{"compound": "non-crystalline AlSiON (24.9 at.% Al, 14.6 at.% Si, 48.4 at.% O and 12.1 at.% N)", "method": "ML-DFT-r2SCAN", "remark": "a learned potential made the glass", "ε(0)": 7.6}
{"compound": "non-crystalline AlZrSrON (30.3 at.% Al, 6.8 at.% Zr, 2.8 at.% Sr, 56.5 at.% O and 3.6 at.% N)", "method": "ML-DFT-r2SCAN", "remark": "a learned potential made the glass", "ε(0)": 11.3}